Estimates from a network trained on simulations for materials that may not exist

With ML-r2SCAN, we obtain for CuNi2Se4 (Fd-3m) an Im ε_inter at ħω = 1 eV of 23.7.
With ML-r2SCAN, we obtain for Ba3Mg3Au2 (Cmcm) a max. plasma freq. of 2.89 eV.
Calculations on Pr2SnN (P4/nmm) with ML-r2SCAN+rVV10 yield a ħω_p,min of 1.71 eV.
With ML-r2SCAN, we obtain for MgFeRh4Si2 (P4/mmm) a max. plasma freq. of 3.86 eV.
Calculations on a (10-11) slab of SrZrN2 (R-3m) (from the bulk band edges) with ML-HSE06 yield an electron affinity of 1.48 eV.
With ML-r2SCAN, we obtain for CsFrGeF6 (Pbcm) a DOS effective mass m_d* of the conduction band of 0.52 m₀.
With ML-r2SCAN+rVV10, we obtain for IrF3(10-11)/YN(100) an interfacial dipole of 3.21 eV.
Calculations on Ti2RhGa (P4/mmm) with ML-r2SCAN yield a Debye temperature of 345 K.
With ML-HSE06, we obtain for Ti2SnO6 (P42/mnm) a total magnetic moment per atom of 0.000 Bohr magnetons per atom.
Calculations on CaVPtAl2 (P4/nmm) with ML-r2SCAN yield an absorption cross section per unit volume of a small sphere in water from 400 to 700 nm of 19.9 μm²/μm³.
With ML-r2SCAN, we obtain for Al3Ni13B2 (P6/mmm) a modulus of the electron spin polarization P(E_F) of 29.7 %.
With ML-r2SCAN+rVV10, we obtain for TiNi2TeSe (Pnma) a visible light transmittance of a 10 nm film of 27.0 %.